Machine-learning estimates, not calculations

Calculations on FeAs$_{2}$(010) [Pnnm] covered by Sb(01$\bar{1}$5) [R$\bar{3}$m] with estimated r2SCAN+rVV10 (remark: this method failed a lab check: work of separation) yield a work of separation per unit area of 0.8 J/m^2.
With estimated r2SCAN+rVV10, we obtain for GeSb$_{2}$Te$_{4}$(0001) [R$\bar{3}$m] covered by Ga(001) [Cmce] (remark: this method failed a lab check: work of separation) a work of separation per unit area of 0.61 J/m^2.
Calculations on the Ag(001)/Ti-terminated 312 MAX-type Ti$_{3}$SiC$_{2}$(0001) interface with estimated r2SCAN+rVV10 (remark: this method has passed no lab check, and failed one on pairs that react) yield an interface separation energy of 3.29 J/m^2.
Calculations on Pr$_{2}$O$_{2}$Te(103) [I4/mmm] covered by InTe(110) [Fm$\bar{3}$m] with estimated r2SCAN+rVV10 (remark: this method failed a lab check: work of separation) yield a work of separation per unit area of 0.69 J/m^2.
With estimated r2SCAN+rVV10, we obtain for LaTe(100) [Fm$\bar{3}$m] covered by YZn(110) [Pm$\bar{3}$m] a work of separation per unit area of 1.24 J/m^2.
With estimated r2SCAN+rVV10, we obtain for CaZrO$_{3}$(010) [Pnma] covered by TiRe(100) [Pm$\bar{3}$m] (remark: this method failed a lab check: work of separation) a work of separation per unit area of 1.87 J/m^2.
With estimated r2SCAN+rVV10, we obtain for MgF$_{2}$(101) [P4$_{2}$/mnm] covered by BaI$_{2}$(001) [Pnma] a work of separation per unit area of 0.46 J/m^2.
Calculations on P-43m Cu3TaTe4(100) on Pnma SrHfO3(010) with estimated r2SCAN+rVV10 yield a work of separation per unit area of 0.9 J/m^2.
Calculations on CuNbO$_{3}$(110) [C2/m] covered by WSi$_{2}$(001) [I4/mmm] with estimated r2SCAN+rVV10 (remark: this method failed a lab check: work of separation) yield a work of separation per unit area of 2.01 J/m^2.
With estimated r2SCAN+rVV10, we obtain for FeP$_{2}$(010) [Pnnm] covered by SnO$_{2}$(101) [P4$_{2}$/mnm] a work of separation per unit area of 2.42 J/m^2.
Calculations on Na$_{3}$P(0001) [P6$_{3}$/mmc] covered by PdCoO$_{2}$(0001) [R$\bar{3}$m] with estimated r2SCAN+rVV10 (remark: this method failed a lab check: work of separation) yield a work of separation per unit area of 2.35 J/m^2.
Calculations on BN(100) [F$\bar{4}$3m] covered by Cs$_{2}$TeCl$_{6}$(100) [Fm$\bar{3}$m] with estimated r2SCAN+rVV10 yield a work of separation per unit area of 0.33 J/m^2.
Calculations on the Fe(110)/Ga$_{2}$O$_{3}$(0001) (corundum type) interface with estimated r2SCAN+rVV10 (remark: this method failed a lab check: a work of adhesion's change between two substrates) yield an interface separation energy of 1.88 J/m^2.
With estimated r2SCAN+rVV10, we obtain for P42/mnm MoO2(101) on Cmcm YSi(010) a work of separation per unit area of 2.94 J/m^2.
Calculations on P63/mmc Cd(0001) on R-3m NaYS2(10-14) with estimated r2SCAN+rVV10 (remark: this method failed a lab check: work of separation) yield a work of separation per unit area of 0.51 J/m^2.
Calculations on NbRu(101) [P4/mmm] covered by Sr$_{2}$Nb$_{5}$O$_{9}$(001) [P4/mmm] with estimated r2SCAN+rVV10 yield a work of separation per unit area of 2.16 J/m^2.
Calculations on GeTe(100) [Fm$\bar{3}$m] covered by ZrH$_{2}$(101) [I4/mmm] with estimated r2SCAN+rVV10 (remark: this method failed a lab check: work of separation) yield a work of separation per unit area of 1.36 J/m^2.
With estimated r2SCAN+rVV10, we obtain for CuS(0001) [P6$_{3}$/mmc] covered by Al(111) [Fm$\bar{3}$m] a work of separation per unit area of 1.57 J/m^2.
With estimated r2SCAN+rVV10, we obtain for the Fe(110)/orthorhombic perovskite-type LaInO$_{3}$(001) interface (remark: this method failed a lab check: a work of adhesion's change between two substrates) an interface separation energy of 2.15 J/m^2.
With estimated r2SCAN+rVV10, we obtain for CuMnAs(100) [P4/nmm] covered by Cr$_{5}$B$_{3}$(112) [I4/mcm] a work of separation per unit area of 4.06 J/m^2.
Calculations on V$_{2}$AlC(0001) [P6$_{3}$/mmc] covered by BaPd(111) [Cmcm] with estimated r2SCAN+rVV10 yield a work of separation per unit area of 2.39 J/m^2.
Calculations on NaInS$_{2}$(10$\bar{1}$4) [R$\bar{3}$m] covered by ScRh$_{3}$(100) [Pm$\bar{3}$m] with estimated r2SCAN+rVV10 (remark: this method failed a lab check: work of separation) yield a work of separation per unit area of 2.28 J/m^2.
Calculations on Be(10$\bar{1}$0) [P6$_{3}$/mmc] covered by PtSi(011) [Pnma] with estimated r2SCAN+rVV10 yield a work of separation per unit area of 2.63 J/m^2.
With estimated r2SCAN+rVV10, we obtain for YGe(001) [Cmcm] covered by TiAl$_{3}$(001) [I4/mmm] a work of separation per unit area of 2.23 J/m^2.
Calculations on KSmS$_{2}$(0001) [R$\bar{3}$m] covered by MgB$_{2}$(10$\bar{1}$0) [P6/mmm] with estimated r2SCAN+rVV10 (remark: this method failed a lab check: work of separation) yield a work of separation per unit area of 0.37 J/m^2.
Calculations on NdSe$_{2}$(100) [P2$_{1}$/c] covered by TiC(100) [Fm$\bar{3}$m] with estimated r2SCAN+rVV10 (remark: this method failed a lab check: work of separation) yield a work of separation per unit area of 0.8 J/m^2.
Calculations on the Sr(001)/Sr-terminated cubic perovskite-type SrMoO$_{3}$(001) interface with estimated r2SCAN+rVV10 (remark: this method has passed no lab check, and failed one on pairs that react) yield an interface separation energy of 0.68 J/m^2.
Calculations on AlInP$_{2}$(001) [P$\bar{4}$m2] [zincblende (100)] covered by Li$_{2}$Te(111) [Fm$\bar{3}$m] with estimated r2SCAN+rVV10 yield a work of separation per unit area of 0.71 J/m^2.
Calculations on the Na(110)/rock salt-type VC(110) interface with estimated r2SCAN+rVV10 (remark: this method has passed no lab check, and failed one on pairs that react) yield an interface separation energy of 1.82 J/m^2.
Calculations on AlN(10$\bar{1}$0) [P6$_{3}$mc] covered by TiRu(111) [Pm$\bar{3}$m] with estimated r2SCAN+rVV10 (remark: this method failed a lab check: work of separation) yield a work of separation per unit area of 2.51 J/m^2.
Calculations on BN(100) [F$\bar{4}$3m] covered by TaGe$_{2}$(10$\bar{1}$1) [P6$_{2}$22] with estimated r2SCAN+rVV10 (remark: this method failed a lab check: work of separation) yield a work of separation per unit area of 2.64 J/m^2.
Calculations on Ti$_{5}$Si$_{4}$(001) [P4$_{1}$2$_{1}$2] covered by Ta(110) [Im$\bar{3}$m] with estimated r2SCAN+rVV10 yield a work of separation per unit area of 3.88 J/m^2.